Estimates from a network trained on simulations for known or invented materials:

[ML-r²SCAN] cubic lead metagermanate (PbGeO₃) [Pm3̄m, no. 221], (1 1 1) slab: surface energy γ = 0.51 J/m2
[ML-r²SCAN] tetragonal CsGaS₂ [I4/mcm, no. 140]: bulk modulus B0 = 22.4 GPa
[ML-r2SCAN with HSE06 band edges] SnGeO4 [Pbcn], Al on Ge's site, in the growth that favours it most (remark: further charges may be stable): defect formation energy at mid-gap = 1.10 eV
[ML-r²SCAN] monoclinic Ca₃GeO₅ [P2₁, no. 4]: effective mass of electrons = 0.49 m0
[ML-r²SCAN] GaAs(100)/MoAl₅ interface: interface energy E_int = 1.05 J/m2
[ML-r2SCAN with HSE06 band edges] NbPtSi on 3C-SiC(001) (remark: this method failed a lab check): n-type SBH = 0.56 eV
[ML-r2SCAN on a learned potential's paths] BaSiO6 [Ibam], O migration by the vacancy mechanism, path: the easiest: Em = 0.93 eV
[ML-r²SCAN] diamond(110)/WSi₂ interface: interface energy E_int = 4.48 J/m2
[ML-r²SCAN] K in Ag at 700 K: ΔG_seg at grain boundaries = -0.80 eV
[ML-r2SCAN with HSE06 band edges] orthorhombic BaMgO₂ [Cmcm, no. 63], scandium substitutional on magnesium (remark: further charges may be stable): transition level ε(-/0) measured from the VBM = 4.71 eV
[ML-r2SCAN+rVV10] enargite-type Cu₃PSe₄(010)/hexagonal MoTe₂(0001) junction (remark: this method failed a lab check): interface separation energy = 0.30 J/m2
[ML-r2SCAN+rVV10 with HSE06 band edges] orthorhombic Ge₂InLuRb₂ [Cmce, no. 64], antisite rubidium on the lutetium sublattice, at the allowed chemical potentials that minimize its formation energy (remark: further charges may be stable): defect formation energy at mid-gap = 1.64 eV
[ML-HSE] cubic CaSn₃Te₄ [I4̄3m, no. 217], antisite tellurium on the tin sublattice (remark: further charges may be stable): transition level ε(0/+) measured from the VBM = 0.14 eV
[ML-r2SCAN+U+rVV10] monoclinic B₂Ba₂CoO₆ [C2/m, no. 12], (3 1 0) slab: ionization potential = 4.27 eV
[ML-r²SCAN] crystalline Ru3Ni on amorphous HfO2 with 4.5 O/nm² between them (remark: a learned potential made the glass): unrelaxed work of separation = 1.84 J/m2
[ML-r²SCAN] monoclinic Ba₃O₉Ti₂Zr [C2/m, no. 12]: effective mass of electrons = 0.74 m0
[ML-r2SCAN+rVV10] BaLi10Zr6Te2S16 [R-3m] (remark: without LO-TO splitting): maximum zone-center phonon frequency (no LO-TO splitting) = 416 cm^-1
[ML-r²SCAN] BaCaSn [Pnma], (101) surface, from the bulk band edges: ionization potential = 2.69 eV
[ML-r2SCAN+rVV10] tetragonal Cl₂GaTl [P4mm, no. 99], (2 0 1) slab: surface energy γ = 0.26 J/m2
[ML-r2SCAN+rVV10 with HSE06 band edges] Zn(0001) in contact with LaInO₃(010) (orthorhombic perovskite type): n-type SBH = 1.53 eV
[ML-PBEsol+U] K8FeCo3Si12O32 [P1]: electronic contribution to the dielectric constant = 2.62
[ML-r²SCAN] triclinic As₂H₃LiO₇ [P1̄, no. 2], (1 0 3̄) slab: surface energy γ = 0.33 J/m2
[ML-r²SCAN] monoclinic barium dichromate (BaCr₂O₇) [Cc, no. 9]: estimated electronic band gap = 2.81 eV
[ML-r2SCAN+rVV10 with HSE06 band edges] Ru(101̄0)/WSi₂N₄ monolayer contact (remark: this method failed a lab check): n-type SBH = 0.64 eV